Ca2BiGa11O20 in Cm
functional: ML-r²SCAN
estimated minimum vertical gap between the valence and conduction bands: 3.56 eV